Predictions of a model fitted to DFT for possibly hypothetical materials (not first-principles results).

With ML-r2SCAN with HSE06 band edges, we obtain for a Fe₂P/c-BN(110) Schottky junction (remark: this method failed a lab check) an electron barrier of 3.0 eV.

With ML-r2SCAN+rVV10 with HSE06 band edges, we obtain for Br on O's site in C3H5NO2SZn [P212121] (remark: further charges may be stable) a transition level above valence band (+1/0) of 2.6 eV.

Calculations on InAs0.875Sb0.125/GaAs0.3125Sb0.6875 on InAs0.5P0.5(001) with ML-HSE06+SOC (remark: this method failed a lab check) yield an electron barrier from the first layer into the second of 0.6 eV.

With ML-r2SCAN+rVV10 with HSE06 band edges, we obtain for orthorhombic MgSiN₂(010)/rhombohedral KHoS₂(0001) (remark: 4f levels left out) a valence offset (film less substrate) of -3.4 eV.

Calculations on K2Zn3H8 [Pc] (at 300 K) with ML-r2SCAN yield an isotopically pure lattice thermal conductivity of 1.0 W/(m K).

With ML-r2SCAN+rVV10, we obtain for Cd(0001) on YB-ended YB2(11−21) (aluminium diboride structure) (remark: this method failed a lab check) a work of separation of 1.7 J/m².

Calculations on Li₃Y₃InPSe₉ [P1̄] with ML-r2SCAN yield a formation energy of -1.4 eV per atom.

Calculations on largely disordered LaSr/HfO₂, with 7 interfacial O atoms per nm² with ML-r2SCAN (remark: a learned potential made the glass) yield a unrelaxed work of separation of 3.3 J/m².

Calculations on Li₂ZnSnSe₄ [Pmn2₁] with ML-r2SCAN+rVV10 yield a formation energy of -0.9 eV per atom.

Calculations on the Ge₀.₉₆₈₇₅Sn₀.₀₃₁₂₅/Al₀.₅₆₂₅Ga₀.₄₃₇₅As heterojunction, (001) orientation, at the in-plane lattice constant of In₀.₈₁₂₅Ga₀.₁₈₇₅P with ML-HSE06+SOC (remark: this method failed a lab check) yield a hole barrier from the first layer into the second of 0.9 eV.

With ML-r2SCAN+rVV10 with HSE06 band edges, we obtain for the Tl(101̄0)–ML BiOI interface (remark: this method failed a lab check) an electron barrier of -0.5 eV.

Calculations on Cu₄Sb [I4/m] with ML-r2SCAN yield a plasma frequency of 6.6 eV.

Calculations on Ce(001) in contact with RuO₂(110) with ML-r2SCAN+rVV10 (remark: this method failed a lab check) yield a work of separation of 5.1 J/m².

Calculations on Y₂GeO₄S [Cmce] (calculated at 300 K) with ML-r2SCAN yield an isotopically pure lattice thermal conductivity of 4 W/(m K).

With ML-r2SCAN+rVV10, we obtain for bilayer CdCl2O6 (remark: this method failed a lab check) a work of separation of 0.34 J/m².

Calculations on amorphous Hf73Al27 oxynitride with 14% N with ML-r2SCAN+rVV10 (remark: a learned potential made the glass) yield a formation energy of -3.3 eV/atom.